Surrogate-model predictions

Task: estimate the ML-predicted r2SCAN+rVV10 result for ZnTe (110)/Sc2S3 (001).
Answer: ideal work of separation 0.31 J m⁻²

Task: estimate the ML-predicted r2SCAN+rVV10 result for PrScO3 (100)/Bi2GeO5 (110).
Answer: ideal work of separation 1.48 J m⁻²

Q: What does ML-predicted r2SCAN+rVV10 give for the Sc-terminated aluminium diboride-type ScB2 (11−21)–Li (110) interface (remark: this method has passed no lab check, and failed one on pairs that react)?
A: The ideal work of separation is 1.51 J m⁻².

Q: What does ML-predicted r2SCAN+rVV10 give for Sc2C (0001)/NdCd (100)?
A: The ideal work of separation is 2.17 J m⁻².

Q: What does ML-predicted r2SCAN+rVV10 give for I4/mmm NbGa3(001) on Fm-3m ScSb(100)?
A: The ideal work of separation is 1.55 J m⁻².

Q: What does ML-predicted r2SCAN+rVV10 give for Rh2S3 (001)/LaYO3 (100)?
A: The ideal work of separation is 1.55 J m⁻².

Q: What does ML-predicted r2SCAN+rVV10 give for TiSi (110)/Pt2B (0001)?
A: The ideal work of separation is 3.54 J m⁻².

Q: What does ML-predicted r2SCAN+rVV10 give for ScAl3 (110)/CrN (100) (remark: this method failed a lab check: work of separation)?
A: The ideal work of separation is 2.12 J m⁻².

Q: What does ML-predicted r2SCAN+rVV10 give for the rock salt-type KBr (001)–Cu3Au (111) interface (remark: this method failed a lab check: a work of adhesion's change between two substrates)?
A: The ideal work of separation is 0.45 J m⁻².

Q: What does ML-predicted r2SCAN+rVV10 give for ScNi2 (110)/RuO2 (110)?
A: The ideal work of separation is 4.34 J m⁻².

Task: estimate the ML-predicted r2SCAN+rVV10 result for P63/mmc Ti2GaC(0001) on Pm-3m MgPd(111).
Answer: ideal work of separation 3.59 J m⁻²

Q: What does ML-predicted r2SCAN+rVV10 give for Cu (100)/c-BN (100) (remark: this method failed a lab check: work of separation)?
A: The ideal work of separation is 2.39 J m⁻².

Task: estimate the ML-predicted r2SCAN+rVV10 result for the Ti-terminated 211 MAX-type Ti2AlC (0001)–In (101) interface (remark: this method has passed no lab check, and failed one on pairs that react).
Answer: ideal work of separation 3.16 J m⁻²

Q: What does ML-predicted r2SCAN+rVV10 give for SiS2 (010)/NdSF (001)?
A: The ideal work of separation is 0.34 J m⁻².

Q: What does ML-predicted r2SCAN+rVV10 give for Fm-3m Mg2Sn(111) on C2/m As2Te3(001)?
A: The ideal work of separation is 0.63 J m⁻².

Task: estimate the ML-predicted r2SCAN+rVV10 result for NaScO2 (0001)/Nb2O5 (100).
Answer: ideal work of separation 0.65 J m⁻²